Machine-learning estimates, not calculations

ML-r2SCAN+rVV10 gives B2 VTc (110) on a CdSb-type ZnAs (100) substrate (remark: this method failed a lab check: work of separation) a W_sep of 2.7 J/m². ML-r2SCAN+rVV10 gives cubic LaPt2 (110) on a cubic K2Pt (110) substrate (remark: this method failed a lab check: work of separation) a W_sep of 1.48 J/m². ML-r2SCAN+rVV10 predicts that tetragonal MoO2 (101) on an orthorhombic perovskite NaMgF3 (001) substrate (remark: this method failed a lab check: work of separation) has a W_sep of 1.18 J/m². ML-r2SCAN+rVV10 gives Imm2 Cu2GeTe3(121) on P4/mmm BaNb7O9(001) a W_sep of 0.93 J/m². ML-r2SCAN+rVV10 predicts that orthorhombic NiGe (001) on a TiO2 (100) [P42/mnm] substrate (remark: this method failed a lab check: work of separation) has a W_sep of 0.79 J/m². ML-r2SCAN+rVV10 predicts that fcc Al (110) on a hexagonal HfB2 (0001) substrate has a W_sep of 3.8 J/m². ML-r2SCAN+rVV10 gives hexagonal LaGa2 (10-11) on a cubic TaC (100) substrate a W_sep of 1.55 J/m². ML-r2SCAN+rVV10 predicts that C15 YNi2 (110) on a tetragonal ZrO2 (100) substrate (remark: this method failed a lab check: work of separation) has a W_sep of 2.37 J/m². ML-r2SCAN+rVV10 gives monoclinic Pt6Si5 (001) on a rhombohedral MoB2 (01-12) substrate a W_sep of 3.41 J/m². ML-r2SCAN+rVV10 gives hexagonal Pt2B (0001) on an antifluorite Ir2P (111) substrate a W_sep of 3.55 J/m². ML-r2SCAN+rVV10 gives tetragonal SnO2 (110) on a chalcopyrite AgGaTe2 (101) substrate a W_sep of 0.99 J/m². ML-r2SCAN+rVV10 predicts that hexagonal Ti2GaC (0001) on an orthorhombic GdAlO3 (110) substrate (remark: this method failed a lab check: work of separation) has a W_sep of 2.81 J/m². ML-r2SCAN+rVV10 gives rock-salt InTe (100) on a monoclinic SrBi2O4 (100) substrate (remark: this method failed a lab check: work of separation) a W_sep of 0.32 J/m². ML-r2SCAN+rVV10 predicts that orthorhombic Ir3Si4 (100) on a fcc Al (100) substrate has a W_sep of 2.72 J/m². ML-r2SCAN+rVV10 predicts that Cmc21 MoP2(111) on Fm-3m Ca(100) has a W_sep of 2.1 J/m². ML-r2SCAN+rVV10 predicts that cubic TaC (100) on a tetragonal PdHg (110) substrate has a W_sep of 1.69 J/m². ML-r2SCAN+rVV10 predicts that C2/c Cu6Sn5(100) on P21/m HfSe3(10-1) (remark: this method failed a lab check: work of separation) has a W_sep of 0.93 J/m². ML-r2SCAN+rVV10 gives monoclinic Co2Al9 (001) on an α-V3S (110) substrate a W_sep of 2.84 J/m². ML-r2SCAN+rVV10 gives the Pt (001)/RuB2 (110) (ruthenium diboride structure) interface (remark: this method has passed no lab check, and failed one on pairs that react) a W_sep of 4.7 J/m². ML-r2SCAN+rVV10 gives orthorhombic TiSi (001) on a rhombohedral RbLaO2 (0001) substrate (remark: this method failed a lab check: work of separation) a W_sep of 0.49 J/m². ML-r2SCAN+rVV10 gives tetragonal TaP (001) on a tetragonal SrWO4 (001) substrate (remark: this method failed a lab check: work of separation) a W_sep of 1.79 J/m². ML-r2SCAN+rVV10 predicts that P63/mmc Re(10-10) on P6/mmm YSi2(10-11) has a W_sep of 3.57 J/m². ML-r2SCAN+rVV10 gives P6/mmm LaGa2(0001) on I4/mmm In(101) a W_sep of 1.95 J/m². ML-r2SCAN+rVV10 predicts that hcp Lu (10-10) on a monoclinic AlGa3N4 (010) [wurtzite (11-20)] substrate (remark: this method failed a lab check: work of separation) has a W_sep of 3.09 J/m².